Surrogate-model predictions

surrogate r2SCAN+rVV10 run on L-Mg2NF(001)/orthorhombic LaAsTe(001) interface finished: work of separation = 0.95 J/m²
surrogate r2SCAN+rVV10 run on tetragonal Sn(110)/rhombohedral NaErS2(0001) interface (remark: this method failed a lab check: work of separation) finished: work of separation = 0.34 J/m²
surrogate r2SCAN+rVV10 run on cubic MgSe(100)/cubic SnF3(100) interface finished: work of separation = 0.53 J/m²
surrogate r2SCAN+rVV10 run on P4/nmm HfSiS(001) on Pca21 HfO2(100) (remark: this method failed a lab check: work of separation) finished: work of separation = 1.85 J/m²
surrogate r2SCAN+rVV10 run on hexagonal Zr(10-11)/cubic BAs(111)A interface (remark: this method failed a lab check: work of separation) finished: work of separation = 4.44 J/m²
surrogate r2SCAN+rVV10 run on P63/mmc Ti3AlC2(0001) on Fm-3m Th(111) finished: work of separation = 2.97 J/m²
surrogate r2SCAN+rVV10 run on I4/mmm In(101) on R-3m RbDyO2(10-14) (remark: this method failed a lab check: work of separation) finished: work of separation = 0.67 J/m²
surrogate r2SCAN+rVV10 run on Pnma BiCuS2(001) on P4/nmm LaCuOSe(102) finished: work of separation = 0.66 J/m²
surrogate r2SCAN+rVV10 run on P4/mcc NbTe4(100) on P-62m Pd2Si(10-10) finished: work of separation = 1.34 J/m²
surrogate r2SCAN+rVV10 run on P42/mnm CoGa3(111) on Im-3m Cr(100) finished: work of separation = 2.98 J/m²
surrogate r2SCAN+rVV10 run on hexagonal Tm(0001)/cubic Nb3Ge(111) interface finished: work of separation = 3.22 J/m²